Values estimated by a neural network for possibly hypothetical materials (not calculations).

compound & symmetry & theory & predicted band gap [eV] \\
\hline
B22As4O3 & R-3m & ML-hybrid DFT (HSE06) & 3.42 \\